Estimates, from a fitted model

For each compound: ML-estimated formation energy [eV/atom]; ML-estimated thermal conductivity λ [W/(m K)]
Fe6.4Mo6.6 | 0.02 17.4
thulium phosphide | -1.74 9.8
Nd1.5La0.5O3 | -3.73 1.97
PmLuIrO5 | -2.74 2.83
AlAs2 | -0.37 6.0
KGa2 | -0.20 5.3
palladium tetrachloride | -0.41 3.26
SmOF | -4.18 4.87